Predictions of a model fitted to DFT:

When the interface of In0.25Ga0.75As0.75Sb0.25 with ZnTe0.5625Se0.4375, coherently strained to (001)-oriented InP is calculated with ML-HSE06 with spin–orbit coupling (remark: this method failed a lab check), the valence band offset of In0.25Ga0.75As0.75Sb0.25 with respect to ZnSe0.4375Te0.5625 is 0.6 eV.

We ran ML-r2SCAN on amorphous Si58Pt42 oxynitride with 21% N (remark: a learned potential made the glass) and found that its per-atom formation energy is -2.1 eV/atom.

We ran ML-PBEsol on the (101) surface of NaTlCd2O4 (I4/mmm) and found that its ionisation energy is 4.9 eV.

When Pt2SbTe2 (2L) is calculated with ML-r2SCAN+rVV10 (remark: this method failed a lab check), the interfacial work of separation is 0.56 J/m^2.

When the (0001) surface of BaMg2N2 (P-3m1) (from the bulk band edges) is calculated with ML-r2SCAN+rVV10, the ionisation energy is 2.5 eV.

We ran ML-r2SCAN+rVV10 with HSE06 band edges on 1L-BiOCl in contact with HfTe2 (remark: this method failed a lab check) and found that its E_c − E_F at the interface is 0.2 eV.

When a film of Au2Bi on AlGaN2 (000-1) is calculated with ML-r2SCAN with HSE06 band edges (remark: this method failed a lab check), the E_c − E_F at the interface is 2.7 eV.

We ran ML-HSE06 on triclinic K2Lu8B2Se3O20 (P-1) and found that its high-frequency dielectric constant ε_∞ is 3.4.

We ran ML-r2SCAN on interstitial hydrogen (H_i) in cubic Ge (Fd-3m) (remark: further charges may be stable) and found that its trap level E_t − E_v (−/0) is 0.6 eV.

When the tetragonal Mg2HgZnTe4 (110) surface (I-4) is calculated with ML-r2SCAN+rVV10, the γ_surf is 0.4 J/m^2.

We ran ML-r2SCAN on rhombohedral Ac9La4Al16Ga3O48 (R3) and found that its bulk modulus is 197 GPa.

When Bi2O2Te (101) deposited on rhombohedral Al2O3 (0001) is calculated with ML-r2SCAN+rVV10 with HSE06 band edges, the valence band offset of Bi2O2Te with respect to Al2O3 is 2.6 eV.

When the interface of KNbO3 with BiInO3, coherently strained to (001)-oriented LaAl0.25Sc0.75O3 is calculated with an ML model of a dielectric-dependent hybrid with spin–orbit coupling (remark: this method failed a lab check), the valence band offset of KNbO3 with respect to BiInO3 is -0.6 eV.

When largely disordered Pt3Ru on amorphous HfO2 with 7 O/nm² between them is calculated with ML-r2SCAN (remark: a learned potential made the glass), the rigid work of separation is 2.0 J/m^2.

When the trigonal RbYVBr6 (0001) surface (P-31c) (from the bulk band edges) is calculated with ML-r2SCAN+U+rVV10, the ionisation energy is 4.4 eV.

We ran ML-r2SCAN on glassy AgAs (atomic ratio Ag:As = 67:33) (remark: a learned potential made the glass) and found that its static dielectric constant is 22.